Estimated by a model fitted to DFT

P21/m MoTe2(001) on P21/c ZrO2(11-1) / estimated r²SCAN+rVV10 (remark: this method failed a lab check: work of separation) / separation work 0.46 J/m2
Pm-3n Mo3Si(100) on a Fm-3m Pd(111) substrate / estimated r²SCAN+rVV10 / separation work 4.59 J/m2
Fd-3m NdMg2(100) on Fd-3m LaRu2(100) / estimated r²SCAN+rVV10 / separation work 2.94 J/m2
Re(0001) bonded to MgTiO3(0001) (ilmenite structure) / estimated r²SCAN+rVV10 (remark: this method failed a lab check: a work of adhesion's change between two substrates) / ideal work of separation (W_sep) 0.94 J/m2
Im-3m Ta(100) on a Fm-3m LaS(100) substrate / estimated r²SCAN+rVV10 / separation work 1.86 J/m2
I4/mcm CuAl2(110) on Fm-3m PaAs(100) / estimated r²SCAN+rVV10 / separation work 1.85 J/m2
I4/mcm Ir3Si(001) on an I4/m Hf5Te4(110) substrate / estimated r²SCAN+rVV10 / separation work 2.89 J/m2
Pnma GeSe(001) on a Pnma CaTiO3(001) substrate / estimated r²SCAN+rVV10 / separation work 0.45 J/m2